Surrogate-model predictions

formula  theory  remark  work of separation [J/m^2]
TaB(001) grown on Au(111)  surrogate r²SCAN+rVV10  -  3.12
MgSiN₂(010) grown on polar orthorhombic ZrO₂(110)  surrogate r²SCAN+rVV10  -  2.38
WTe₂(001) grown on LaCd(110)  surrogate r²SCAN+rVV10  -  1.09
TaGe₂(0001) grown on hexagonal CdSe(0001)A  surrogate r²SCAN+rVV10  this method failed a lab check: work of separation  1.12